These calculated values have been blurred a little, so none is exact.

Property: E(solute at interface) − E(solute in bulk GaAs); system: O in place of As at the interface of AlAs on GaAs(001) (1.56×10¹⁴ per cm²) (remark: a nearly equal site gives another shift); approximate r2SCAN value: about -1.0 eV.
System: the Si0.5Ge0.5/Si(001) heterostructure with an interfacial Ge or Si atom replaced by S (0.84×10¹⁴ atoms/cm²) (remark: the alloy is an ordered stand-in); functional: approximate r2SCAN; impurity energy at the interface relative to the Si interior: about -0.09 eV.
The entry for substitutional bismuth complexed with oxygen in an interstitial position in Ge records the approximate HSE06 binding energy E_b (positive = bound) for neutral defects as -0.25 eV.
Method: approximate r2SCAN; property: E_seg,min; structure: As solute in Ru at 550 K; value: about -1.09 eV.
For a boron dopant on a carbon site complexed with interstitial carbon in 4H-SiC (remark: B_C–C_i(+1) has rearranged away from the named sites), the approximate HSE06 metastable donor level (1+/0) above E_v is about 3.06 eV.
For migration of the gold interstitial in In2O3 (Ia-3, bixbyite, q = +3), the E_mig for 3D diffusion expected from approximate r2SCAN is 1.08 eV.
